Approximate values from a learned model for known or invented materials (not calculations).

Calculations on SrCO3(001) on top of hexagonal BN(0001) with ML-r2SCAN+rVV10 with HSE06 band edges yield a valence band offset ΔEv (positive if lower in BN) of 0.80 eV.

With ML-r2SCAN+rVV10 with HSE06 band edges, we obtain for InF3(10-14) on top of GeSb2Te4(0001) a valence band offset ΔEv (positive if lower in GeSb2Te4) of -5.46 eV.

Calculations on F-43m TaRuSb(110) on Pm-3m Rb3AuO(110) with ML-r2SCAN+rVV10 with HSE06 band edges yield a valence band offset ΔEv (positive if lower in Rb3AuO) of 0.58 eV.

With ML-r2SCAN+rVV10 with HSE06 band edges, we obtain for P2/c YTaO4(001) on P21/c Mg3P2O8(011) a valence band offset ΔEv (positive if lower in Mg3P2O8) of 0.04 eV.

With ML-r2SCAN+rVV10 with HSE06 band edges, we obtain for Fm-3m Li2O(111) on Pa-3 PtP2(100) a valence band offset ΔEv (positive if lower in PtP2) of -0.95 eV.

With ML-r2SCAN+rVV10 with HSE06 band edges, we obtain for Si(110) on top of LaOF(100) a valence band offset ΔEv (positive if lower in LaOF) of 3.46 eV.

Calculations on Sc2O3(110) on top of ZnSe(110) with ML-r2SCAN+rVV10 with HSE06 band edges yield a valence band offset ΔEv (positive if lower in ZnSe) of -2.04 eV.

With ML-r2SCAN+rVV10 with HSE06 band edges, we obtain for AgAlTe2(110) on top of AlN(10-10) a valence band offset ΔEv (positive if lower in AlN) of 2.01 eV.

With ML-r2SCAN+rVV10 with HSE06 band edges, we obtain for InN(10-10) on top of CsCl(110) a valence band offset ΔEv (positive if lower in CsCl) of 2.34 eV.

Calculations on HgI2(001) on top of MoSe2(0001) with ML-r2SCAN+rVV10 with HSE06 band edges yield a valence band offset ΔEv (positive if lower in MoSe2) of -0.90 eV.

With ML-r2SCAN+rVV10 with HSE06 band edges, we obtain for Sb2Te2Se(0001) on top of Sb2S3(100) a valence band offset ΔEv (positive if lower in Sb2S3) of 0.91 eV.

With ML-r2SCAN+rVV10 with HSE06 band edges, we obtain for Bi2S3(100) on top of NaYS2(10-14) a valence band offset ΔEv (positive if lower in NaYS2) of -0.04 eV.

With ML-r2SCAN+rVV10 with HSE06 band edges, we obtain for MgS(100) on top of Cu2CdGeTe4(110) a valence band offset ΔEv (positive if lower in Cu2CdGeTe4) of -1.33 eV.

Calculations on NaBr(110) on top of Sb2S3(100) with ML-r2SCAN+rVV10 with HSE06 band edges yield a valence band offset ΔEv (positive if lower in Sb2S3) of -1.22 eV.

With ML-r2SCAN+rVV10 with HSE06 band edges, we obtain for YF3(101) on top of HfGeO4(112) a valence band offset ΔEv (positive if lower in HfGeO4) of -2.64 eV.

With ML-r2SCAN+rVV10 with HSE06 band edges, we obtain for P63mc CdSe(0001)A on P-3m1 CaZn2As2(0001), fit 2 a valence band offset ΔEv (positive if lower in CaZn2As2) of -1.06 eV.

With ML-r2SCAN+rVV10 with HSE06 band edges, we obtain for cubic C(110) on top of Cs2PtCl6(110), coincidence cell 2 a valence band offset ΔEv (positive if lower in Cs2PtCl6) of 0.61 eV.

Calculations on Bi2GeO5(110) on top of Ag3VTe4(110) (P-43m) with ML-r2SCAN+rVV10 with HSE06 band edges yield a valence band offset ΔEv (positive if lower in Ag3VTe4) of -2.29 eV.

Calculations on rhombohedral BaTiO3(11-20) on top of MoSe2(0001) with ML-r2SCAN+rVV10 with HSE06 band edges yield a valence band offset ΔEv (positive if lower in MoSe2) of -1.84 eV.

With ML-r2SCAN+rVV10 with HSE06 band edges, we obtain for SrZn2As2(0001) on top of tetragonal ZrO2(101) a valence band offset ΔEv (positive if lower in ZrO2) of 4.09 eV.

With ML-r2SCAN+rVV10 with HSE06 band edges, we obtain for Rb2O(111) on top of AlAs(110) a valence band offset ΔEv (positive if lower in AlAs) of 0.98 eV.

With ML-r2SCAN+rVV10 with HSE06 band edges, we obtain for Bi2O2Se(103) on top of CaWO4(001) a valence band offset ΔEv (positive if lower in CaWO4) of 3.00 eV.

Calculations on RbI(100) on top of KAlF4(001) with ML-r2SCAN+rVV10 with HSE06 band edges yield a valence band offset ΔEv (positive if lower in KAlF4) of 2.79 eV.

With ML-r2SCAN+rVV10 with HSE06 band edges, we obtain for Fm-3m SrO(100) on F-43m BP(110) a valence band offset ΔEv (positive if lower in BP) of 0.27 eV.

Calculations on triclinic HfZrO4(110) [baddeleyite (110)] on top of CaSe(100) with ML-r2SCAN+rVV10 with HSE06 band edges yield a valence band offset ΔEv (positive if lower in CaSe) of -2.32 eV.

Calculations on AlInP2(112) [zincblende (110)] on top of BeSe(110) with ML-r2SCAN+rVV10 with HSE06 band edges yield a valence band offset ΔEv (positive if lower in BeSe) of 0.55 eV.

Calculations on Fe2O3(0001) on top of GdVO4(100) with ML-r2SCAN+rVV10 with HSE06 band edges (remark: 4f levels left out) yield a valence band offset ΔEv (positive if lower in GdVO4) of 1.73 eV.

Calculations on CdZnTe2(112) [zincblende (110)] on top of Si(111) with ML-r2SCAN+rVV10 with HSE06 band edges yield a valence band offset ΔEv (positive if lower in Si) of -0.55 eV.

Calculations on GaAs(110) on top of SnS(100) with ML-r2SCAN+rVV10 with HSE06 band edges yield a valence band offset ΔEv (positive if lower in SnS) of -0.05 eV.

With ML-r2SCAN+rVV10 with HSE06 band edges, we obtain for cubic CdS(100) on top of ilmenite-type CaSnO3(0001) a valence band offset ΔEv (positive if lower in CaSnO3) of 1.63 eV.

Calculations on Cu2ZnSiS4(010) on top of trigonal La2O3(0001) with ML-r2SCAN+rVV10 with HSE06 band edges yield a valence band offset ΔEv (positive if lower in La2O3) of 1.32 eV.

With ML-r2SCAN+rVV10 with HSE06 band edges, we obtain for BaSe(100) on top of KCl(100) a valence band offset ΔEv (positive if lower in KCl) of 2.82 eV.